These calculated values have been blurred a little, so none is exact

According to approximate HSE06, nitrogen replacing an oxygen atom beside chlorine replacing an oxygen atom in β-Ga2O3 has a binding energy of the 0 complex of 0.13 eV.

According to approximate HSE06, interstitial H beside a W atom occupying a Hf site in monoclinic HfO2 has a binding energy, neutral complex from neutral partners of 2.33 eV.

According to approximate HSE06, C on B's site next to O on N's site in h-BN (P63/mmc) has a binding energy (positive if they attract) (C_B(+1) + O_N(+1) → C_B–O_N(+2)) of -2.24 eV.

According to approximate HSE06, the C_Si-S_C complex in 4H-SiC (P63mc) (remark: C_Si–S_C can rearrange into a lower defect) has a pair binding energy (C_Si(0) + S_C(+1) → C_Si–S_C(+1)) of 2.06 eV.

According to approximate HSE06, a nearest-neighbor pair of a vacancy on the selenium site and niobium substituting for tungsten in bulk 2H-WSe2 has a fixed-charge binding energy for Nb_W(-1) + v_Se(0) → Nb_W–v_Se(-1) of 0.37 eV.

At the approximate HSE06 level, Bi on Si's site next to Sb on Si's site in silicon shows a pair binding energy (Bi_Si(0) + Sb_Si(+1) + e⁻ → Bi_Si–Sb_Si(0)) of -0.1 eV.

According to approximate HSE06, a nearest-neighbor pair of a missing O atom and N at an O site in monoclinic ZrO2 has an association energy for N_O(-1) + v_O(+2) → N_O–v_O(+1) of 0.98 eV.

According to approximate HSE06, phosphorus on the carbon site beside an aluminum atom occupying a carbon site in C (Fd-3m) has a binding energy (positive if they attract) (Al_C(0) + P_C(+1) → Al_C–P_C(+1)) of -0.76 eV.